monoclinic Zr24NiW7N48 [Cm], neutral vacancy on the nitrogen sublattice by ML-r2SCAN -> net magnetic moment of the vacancy supercell relative to the pristine supercell 0.020 μ_B
orthorhombic MgBeSi2Ge3 [Pnma] by ML-r2SCAN -> elastic modulus c12 40 GPa
rhombohedral Sr2Zn16Al [R3m] by ML-r2SCAN -> smallest principal Drude plasma energy ħω_p 4.06 eV
triclinic SrCuMg(VO4)2 [P-1] by ML-r2SCAN -> predicted slope of E_g versus the natural logarithm of volume 0.74 eV